* tetragonal Ti5Si4(001)/rhombohedral AlF3(0001): ML-r2SCAN+rVV10 (remark: this method failed a lab check) work of separation 1.44 J/m²
* trigonal SrMg2Sb2(0001)/rhombohedral KLaO2(0001): ML-r2SCAN+rVV10 (remark: this method failed a lab check) work of separation 0.20 J/m²